formula & symmetry & case & method & result \\
\hline
monoclinic Li$_{4}$Ca$_{3}$Ge$_{2}$N$_{6}$ & C2/m & (2 0 $\bar{1}$) facet & ML-DFT (r2SCAN) & VBM depth below vacuum 3.48 eV \\
tetragonal Ba$_{2}$SrPt$_{2}$ & P4/mbm & - & ML-DFT (r2SCAN) & modulus of elasticity in shear 17.6 GPa \\